Machine-learning estimates, not calculations

At the surrogate r2SCAN+rVV10 level, a film of body-centered tetragonal In(001) on cubic CsPbF<sub>3</sub>(100) (remark: this method failed a lab check: work of separation) shows a work of separation per unit area of 0.4 J/m2.
According to surrogate r2SCAN+rVV10, I-42m Cu2CdSnS4(001) on F-43m GaP(100) has a work of separation per unit area of 1.2 J/m2.
According to surrogate r2SCAN+rVV10, a film of orthorhombic LaFeO<sub>3</sub>(100) on tetragonal BaTiO<sub>3</sub>(110) has a work of separation per unit area of 2.9 J/m2.
At the surrogate r2SCAN+rVV10 level, a film of 4H SiC(0001)A on orthorhombic RuAs<sub>2</sub>(010) shows a work of separation per unit area of 3.1 J/m2.
At the surrogate r2SCAN+rVV10 level, a film of tetragonal Ir<sub>3</sub>Si(001) on fcc Rh(100) shows a work of separation per unit area of 6.1 J/m2.
At the surrogate r2SCAN+rVV10 level, a Cu(111) coating on Ta<sub>2</sub>Si(101) (remark: this method has passed no lab check, and failed one on pairs that react) shows an interface separation energy of 3.5 J/m2.
According to surrogate r2SCAN+rVV10, a film of cubic LuRh<sub>2</sub>(110) on α-Al(100) has a work of separation per unit area of 4.3 J/m2.
At the surrogate r2SCAN+rVV10 level, P4/mmm MnPt(001) on Fm-3m LaTe(100) shows a work of separation per unit area of 2 J/m2.
According to surrogate r2SCAN+rVV10, a film of MoSi2-type TaNi<sub>2</sub>(110) on cubic Fe(100) has a work of separation per unit area of 4.4 J/m2.
At the surrogate r2SCAN+rVV10 level, a film of hexagonal Zr<sub>3</sub>Al<sub>3</sub>C<sub>5</sub>(0001) on rhombohedral LiPb(11-20) shows a work of separation per unit area of 1.5 J/m2.
According to surrogate r2SCAN+rVV10, Cr(110) on Mo-ended Mo3Si(110) (A15 structure) (remark: this method has passed no lab check, and failed one on pairs that react) has an interface separation energy of 4.5 J/m2.
According to surrogate r2SCAN+rVV10, a film of A15 Nb<sub>3</sub>Au(110) on tetragonal CuGaTe<sub>2</sub>(110) (remark: this method failed a lab check: work of separation) has a work of separation per unit area of 2.6 J/m2.
At the surrogate r2SCAN+rVV10 level, a film of tetragonal MoSi<sub>2</sub>(101) on orthorhombic Nb<sub>3</sub>B<sub>4</sub>(101) shows a work of separation per unit area of 4.4 J/m2.
According to surrogate r2SCAN+rVV10, P63/mmc WSe2(0001) on R-3m CuGaO2(01-12) has a work of separation per unit area of 0.4 J/m2.
According to surrogate r2SCAN+rVV10, a film of fcc Cu(110) on vacancy-ordered double perovskite Cs<sub>2</sub>ZrCl<sub>6</sub>(100) (remark: this method failed a lab check: work of separation) has a work of separation per unit area of 0.3 J/m2.
According to surrogate r2SCAN+rVV10, a film of hexagonal Cr<sub>2</sub>AlC(10-10) on tetragonal Ni<sub>3</sub>P(110) has a work of separation per unit area of 2.2 J/m2.
According to surrogate r2SCAN+rVV10, Pm-3m YbPd(111) on Imm2 Cu2SnTe3(101) has a work of separation per unit area of 1.9 J/m2.
At the surrogate r2SCAN+rVV10 level, a film of hexagonal ScTe(10-10) on hexagonal Re(10-10) shows a work of separation per unit area of 1.8 J/m2.
According to surrogate r2SCAN+rVV10, a film of orthorhombic Y<sub>3</sub>TaO<sub>7</sub>(100) on cubic AlP(110) has a work of separation per unit area of 1.3 J/m2.
According to surrogate r2SCAN+rVV10, Mo(110) on YOF(0001) (rhombohedral oxyfluoride structure) (remark: this method failed a lab check: a work of adhesion's change between two substrates) has an interface separation energy of 0.6 J/m2.
At the surrogate r2SCAN+rVV10 level, a film of cementite-type Cr<sub>3</sub>C(001) on monoclinic TiS<sub>3</sub>(101) (remark: this method failed a lab check: work of separation) shows a work of separation per unit area of 3.9 J/m2.
At the surrogate r2SCAN+rVV10 level, a film of fcc Rh(110) on cubic YPt<sub>3</sub>(110) shows a work of separation per unit area of 4.2 J/m2.
At the surrogate r2SCAN+rVV10 level, P-6m2 WC(11-20) on Pnna BiTaO4(010) (remark: this method failed a lab check: work of separation) shows a work of separation per unit area of 2.3 J/m2.
According to surrogate r2SCAN+rVV10, I4/mmm La2BiO2(101) on P63/mmc MnTe(0001) (remark: this method failed a lab check: work of separation) has a work of separation per unit area of 1.1 J/m2.
According to surrogate r2SCAN+rVV10, an Al(111) coating on KBr(110) (remark: this method failed a lab check: a work of adhesion's change between two substrates) has an interface separation energy of 0.3 J/m2.
According to surrogate r2SCAN+rVV10, a film of hexagonal Be(0001) on tetragonal MnO<sub>2</sub>(100) (remark: this method failed a lab check: work of separation) has a work of separation per unit area of 2.3 J/m2.
According to surrogate r2SCAN+rVV10, Im-3m W(110) on Pnnm CaCl2(010) (remark: this method failed a lab check: work of separation) has a work of separation per unit area of 0.7 J/m2.
At the surrogate r2SCAN+rVV10 level, I4/m Zr5Te4(100) on R3m InSe(0001) (remark: this method failed a lab check: work of separation) shows a work of separation per unit area of 0.2 J/m2.
At the surrogate r2SCAN+rVV10 level, a film of kagome CoSn(10-10) on fcc Rh(100) shows a work of separation per unit area of 4.5 J/m2.
At the surrogate r2SCAN+rVV10 level, a film of cubic LuRh<sub>2</sub>(110) on fcc Pd(100) shows a work of separation per unit area of 4.1 J/m2.
According to surrogate r2SCAN+rVV10, a Sr(111) coating on Al-terminated Nb<sub>2</sub>AlC(0001) (remark: this method has passed no lab check, and failed one on pairs that react) has an interface separation energy of 1.7 J/m2.
According to surrogate r2SCAN+rVV10, a film of hexagonal Ru(0001) on rhombohedral Y<sub>2</sub>C(0001) has a work of separation per unit area of 3.7 J/m2.